Crystal; Functional; Remark; Predicted gap without tail states [eV]
amorphous Se62As21S10Ge7; ML-r²SCAN+D3; a learned potential made the glass; 1.76
amorphous Ge40Ga8Se52; ML-r²SCAN+D3; a learned potential made the glass; 1.58